Surrogate-model predictions

Crystal, System, Method, Remark, Result
CuAu-I ordered InGaAs2, "single F interstitial and Be at a site normally held by Ga on neighbouring sites, an ordered alloy", surrogate HSE06, shallow levels aren't counted, "-1/-2 level, VBM-referenced 0.61 eV"
monoclinic HfO2, F_O-La_Hf complex, ML-estimated HSE06, -, binding energy in the neutral charge state 5.35 eV